Estimates for ideal, clean interfaces

{"formula": "VNi₃ (001) deposited on HfH₂ (112)", "xc": "estimated r2SCAN+rVV10", "work of separation [J m-2]": 3.41}
{"formula": "YPt₃ (110) deposited on WC (101̄1)", "xc": "estimated r2SCAN+rVV10", "work of separation [J m-2]": 4.31}
{"formula": "NbB₂ (0001) deposited on ZrNi₃ (101̄1)", "xc": "estimated r2SCAN+rVV10", "work of separation [J m-2]": 5.41}
{"formula": "CuAu (110) deposited on Zr₃AlN (021)", "xc": "estimated r2SCAN+rVV10", "work of separation [J m-2]": 3.71}
{"formula": "PdTe₂ (0001) deposited on Rb₂TeCl₆ (111)", "xc": "estimated r2SCAN+rVV10", "remark": "this method failed a lab check: work of separation", "work of separation [J m-2]": 0.23}
{"formula": "P-3m1 Ti2O(0001) on F-43m ZnTe(111)B", "xc": "estimated r2SCAN+rVV10", "remark": "this method failed a lab check: work of separation", "work of separation [J m-2]": 2.32}
{"formula": "VNi₃ (001) deposited on TiIr₃ (100)", "xc": "estimated r2SCAN+rVV10", "work of separation [J m-2]": 5.93}
{"formula": "PtIn₂ (110) deposited on ZrSiS (001)", "xc": "estimated r2SCAN+rVV10", "work of separation [J m-2]": 0.71}
{"formula": "Cmcm Pd3Te2(010) on Pnma Ni2Si(100)", "xc": "estimated r2SCAN+rVV10", "work of separation [J m-2]": 2.65}
{"formula": "Cr₃Si (110) deposited on SrS (100)", "xc": "estimated r2SCAN+rVV10", "remark": "this method failed a lab check: work of separation", "work of separation [J m-2]": 1.61}
{"formula": "TiO₂ (100) (P4₂/mnm) deposited on NaO (101̄0)", "xc": "estimated r2SCAN+rVV10", "work of separation [J m-2]": 1.23}
{"formula": "Ag₂BaGeS₄ (100) deposited on Sr₄As₂O (110)", "xc": "estimated r2SCAN+rVV10", "work of separation [J m-2]": 0.59}
{"formula": "TaRu (101) deposited on LaOCl (001)", "xc": "estimated r2SCAN+rVV10", "remark": "this method failed a lab check: work of separation", "work of separation [J m-2]": 0.63}
{"formula": "TiB₂ (101̄2) deposited on Ni₃Se₂ (101̄1)", "xc": "estimated r2SCAN+rVV10", "work of separation [J m-2]": 2.93}
{"formula": "Fm-3m TiN(100) on P213 CoSi(100)", "xc": "estimated r2SCAN+rVV10", "work of separation [J m-2]": 2.76}
{"formula": "YPt₂ (110) deposited on Mo₅Si₃ (110)", "xc": "estimated r2SCAN+rVV10", "work of separation [J m-2]": 3.78}
{"formula": "PtSi (100) deposited on Ta₂B (101)", "xc": "estimated r2SCAN+rVV10", "work of separation [J m-2]": 4.96}
{"formula": "I4/mmm In(110) on Pnma NaMgF3(101)", "xc": "estimated r2SCAN+rVV10", "remark": "this method failed a lab check: work of separation", "work of separation [J m-2]": 0.31}
{"formula": "Cmcm NiB(110) on P-3m1 Nd2O2S(0001)", "xc": "estimated r2SCAN+rVV10", "remark": "this method failed a lab check: work of separation", "work of separation [J m-2]": 1.36}
{"formula": "Pm-3m ScAl3(100) on Pmmm KAuO2(010)", "xc": "estimated r2SCAN+rVV10", "remark": "this method failed a lab check: work of separation", "work of separation [J m-2]": 0.26}
{"formula": "Ba (110)/spinel-type MgGa₂O₄ (001) interface", "xc": "estimated r2SCAN+rVV10", "remark": "this method failed a lab check: a work of adhesion's change between two substrates", "work of separation [J m-2]": 1.17}
{"formula": "Fm-3m AgBr(100) on I4/mmm Ba2ZrO4(001)", "xc": "estimated r2SCAN+rVV10", "work of separation [J m-2]": 0.89}
{"formula": "P42/mnm Ti2N(111) on Immm Li2PdO2(001)", "xc": "estimated r2SCAN+rVV10", "remark": "this method failed a lab check: work of separation", "work of separation [J m-2]": 2.65}
{"formula": "BaAg₂ (112) deposited on MnIr (112)", "xc": "estimated r2SCAN+rVV10", "work of separation [J m-2]": 2.35}